# Predictions of a model fitted to DFT for possibly hypothetical materials

[ML-DFT (r2SCAN)] AsZn4 in I4/mmm: intrinsic resistivity at 300 K = 14.6 uOhm cm
[ML-DFT (r2SCAN)] PtCu2Pd5 in Cmmm, no. 65: intrinsic resistivity at 300 K = 9.7 uOhm cm
[ML-DFT (r2SCAN)] Sn2Cu2SrNa in P-3m1, no. 164: intrinsic resistivity at 300 K = 18.7 uOhm cm
[ML-DFT (r2SCAN)] Ti4SiC2 in Cmcm, no. 63: intrinsic resistivity at 300 K = 32.7 uOhm cm
[ML-DFT (r2SCAN)] YK2N2 in P-3m1, no. 164: intrinsic resistivity at 300 K = 25.4 uOhm cm
[ML-DFT (r2SCAN)] ScZrMoGa3Co10 in P4mm: intrinsic resistivity at 300 K = 43.0 uOhm cm
[ML-DFT (r2SCAN)] Rh5Zr2Si3 in P21/c, no. 14: intrinsic resistivity at 300 K = 114 uOhm cm
[ML-DFT (r2SCAN)] In6LaBa in Pmm2, no. 25: intrinsic resistivity at 300 K = 52 uOhm cm
[ML-DFT (r2SCAN)] PdRhLaBa in Pmmn, no. 59: intrinsic resistivity at 300 K = 40.1 uOhm cm
[ML-DFT (PBEsol)] W2HfC3 in P63/mmc, no. 194: intrinsic resistivity at 300 K = 23.1 uOhm cm
[ML-DFT (r2SCAN)] Ta2InTe4 in Imm2, no. 44: intrinsic resistivity at 300 K = 181 uOhm cm
[ML-DFT (PBEsol)] NaCl-type BiTb: intrinsic resistivity at 300 K = 22.2 uOhm cm